Learned estimates of DFT results (not first-principles results)

## amorphous Si33B26H22N19 at 2.474 g/cm³
ML-r²SCAN+rVV10 results
remark: a learned potential made the glass
Young's modulus: 163 GPa

## amorphous Hf8Pd76Y16 alloy
ML-DFT-r2SCAN results
remark: a learned potential made the glass; the modulus is about 15% above a fully relaxed glass's
Young's modulus: 82 GPa

## a-HfScOxNy (Hf:Sc = 67:33, O:N = 57:43)
ML-r²SCAN+rVV10 results
remark: a learned potential made the glass
Young's modulus: 157 GPa

## a-Si0.72Ge0.18Zr0.1O2
ML-r²SCAN+rVV10 results
remark: a learned potential made the glass
Young's modulus: 62 GPa

## amorphous Ni97Al3 oxynitride with 24% N
ML-r²SCAN+rVV10 results
remark: a learned potential made the glass
Young's modulus: 106 GPa

## amorphous Sb56Ga11Te29Se4
ML-r²SCAN+rVV10 results
remark: a learned potential made the glass
Young's modulus: 28.7 GPa

## a-C47Ti53 (mass density 2.484 g cm⁻³)
ML-r²SCAN+rVV10 results
remark: a learned potential made the glass
Young's modulus: 242 GPa

## a-Ca0.79Sr0.21O
ML-r²SCAN+rVV10 results
remark: a learned potential made the glass
Young's modulus: 63 GPa